At the ML-r²SCAN+U+rVV10 level, monoclinic CsRbMg2V2Cl12 (P21, monoclinic) shows an effective mass of a hole (m*_h) of 15.2 m_e.

According to ML-r²SCAN+rVV10, orthorhombic Si7H31C16O7 (Pbcm, orthorhombic) has an effective mass of a hole (m*_h) of 6.3 m_e.

According to ML-r²SCAN+rVV10, tetragonal Pd2SeCl2 (I41/amd, tetragonal) has an effective mass of a hole (m*_h) of 1.74 m_e.

At the ML-r²SCAN+rVV10 level, monoclinic K2Ag2GeSe4 (P2/c, monoclinic) shows an effective mass of a hole (m*_h) of 0.96 m_e.

According to ML-r2SCAN, monoclinic LiAsSe2 (C2/c, monoclinic) has an effective mass of a hole (m*_h) of 0.48 m_e.

At the ML-r²SCAN+U level, monoclinic K7Pa2Mo2Br8Cl13 (C2, monoclinic) shows an effective mass of a hole (m*_h) of 36 m_e.

At the ML-r2SCAN level, Ba6TiO12 (Cmmm) shows an effective mass of a hole (m*_h) of 2.66 m_e.

At the ML-r2SCAN level, monoclinic V3P3Rh2O18 (Cm, monoclinic) shows an effective mass of a hole (m*_h) of 5.0 m_e.

At the ML-HSE06 with spin-orbit coupling where it matters, averaged at 300 K, over all directions level, LiAlSi2As4 (R3) shows an avg. m_h* at the HSE06 level of 0.47 m_e.

According to ML-r²SCAN+rVV10, tetragonal Cs2LiScCl6 (I-4, tetragonal) has an effective mass of a hole (m*_h) of 3.7 m_e.

At the ML-r²SCAN+U level, orthorhombic CaMg14VO16 (Pmmm, orthorhombic) shows an effective mass of a hole (m*_h) of 25.0 m_e.

According to ML-r²SCAN+rVV10, trigonal MnGeO3(SO4) (P-3, trigonal) has an effective mass of a hole (m*_h) of 7.4 m_e.

At the ML-r²SCAN+rVV10 level, Cs2LaBiSe2S2 (Fdd2) shows an effective mass of a hole (m*_h) of 1.30 m_e.

According to ML-r2SCAN, rhombohedral LiRhS2 (R-3m, rhombohedral) has an effective mass of a hole (m*_h) of 1.61 m_e.

At the ML-r2SCAN level, triclinic K3Ac(BO3)2 (P1, triclinic) shows an effective mass of a hole (m*_h) of 4.5 m_e.

At the ML-r2SCAN level, orthorhombic PbLa2O5 (P212121, orthorhombic) shows an effective mass of a hole (m*_h) of 5.4 m_e.